Estimated by a model fitted to DFT

Calculations on P63/mmc NbSe2(0001) on R-3m As(0001) with ML-r2SCAN+rVV10 yield a work of separation of 0.4 J/m².

Calculations on SrAl4O7 (001) (C2/c) deposited on CdZnTe2 (100) (P-4m2) [zincblende (110)] with ML-r2SCAN+rVV10 yield a work of separation of 1.1 J/m².

Calculations on MnPt (110) (P4/mmm) deposited on TaB2 (0001) (P6/mmm) with ML-r2SCAN+rVV10 yield a work of separation of 4.7 J/m².

Calculations on KErS2 (10-14) (R-3m) deposited on SrHCl (001) (P4/nmm) with ML-r2SCAN+rVV10 yield a work of separation of 0.7 J/m².

Calculations on Rh (001)/K-terminated KMgF3 (001) with ML-r2SCAN+rVV10 (remark: this method failed a lab check: a work of adhesion's change between two substrates) yield a work of separation of 0.4 J/m².

Calculations on K (110)/NbB (010) with ML-r2SCAN+rVV10 (remark: this method has passed no lab check, and failed one on pairs that react) yield a work of separation of 0.7 J/m².

With ML-r2SCAN+rVV10, we obtain for Pnma CaZrO3(001) on P21/c Ca3WO6(10-1) a work of separation of 2.4 J/m².

With ML-r2SCAN+rVV10, we obtain for SrH2 (100) (Pnma) deposited on CaGeN2 (110) (I-42d) a work of separation of 1.3 J/m².